Surrogate-model predictions

crystal	functional	remark	work of separation W_sep [J/m^2]
Cmcm BaZnOS(010) on Fm-3m Rb2O(111)	ML-estimated r2SCAN+rVV10	-	0.28
ZnGa2Se4(100)/RuS2(100) interface	ML-estimated r2SCAN+rVV10	-	0.65
Co2MnSi(111)/Pt3Ge2(100) interface	ML-estimated r2SCAN+rVV10	-	3.97
Rh(111) on VSi2(11−21) (C40 type)	ML-estimated r2SCAN+rVV10	this method has passed no lab check, and failed one on pairs that react	5.14
ZnGa2Te4(100)/Ba2SnO4(001) interface	ML-estimated r2SCAN+rVV10	-	0.32
W5Si3(110)/PrCuS2(001) interface	ML-estimated r2SCAN+rVV10	this method failed a lab check: work of separation	2.06
La(001) on IrO2(110) (rutile type)	ML-estimated r2SCAN+rVV10	this method has passed no lab check, and failed one on pairs that react	5.18
PdHg(110)/CaMg2As2(0001) interface	ML-estimated r2SCAN+rVV10	this method failed a lab check: work of separation	1.18